Neural-network predictions for known or invented materials (not simulated directly)

[ML-r2SCAN with HSE06 band edges] YPd3 on SiGe(110) (remark: this method failed a lab check): electron barrier = 0.7 eV
[ML-r2SCAN with hybrid band edges] a-Hf₀.₅Zr₀.₅O₁.₇₁N₀.₁₉/GaN stack (remark: a learned potential made the glass; this method failed a lab check): electron barrier = 1.3 eV
[ML-r2SCAN+U+rVV10] K₂MnBiCl₆ [I4/m]: hole mass = 1.2 m_e
[ML-r²SCAN] LaTa₂O₅N(001) surface [P2₁]: surface energy = 1.3 J/m²
[ML-G0W0 with spin-orbit coupling] BaAcAgS₃ [Cmcm]: estimated band gap = 3.2 eV
[ML-r2SCAN+U and HSE06] MnGa₃O₆ [P1̄]: electronic permittivity = 4.0
[ML-HSE] La₂Am₄Mo₁₂S₂₃ [R3̄]: estimated band gap = 0.5 eV
[ML-r2SCAN+rVV10] C10H9Cl4N3Os [P21/m]: mean electron effective mass = 6 electron masses
[ML-r²SCAN] HfMgScGa10Au2 [Pn-3m]: plasma frequency = 4.5 eV
[ML-r2SCAN+U+rVV10] AgMnCl₃(001) surface [C2/m]: ionization potential = 6.9 eV
[ML-r²SCAN] Co5Ir3 [Cmmm], (110) surface: surface energy = 2.6 J/m²
[ML-r2SCAN+rVV10] antimony pentoxide (Sb₂O₅) [C2] (remark: without LO-TO splitting): highest zone-center phonon frequency = 852 cm⁻¹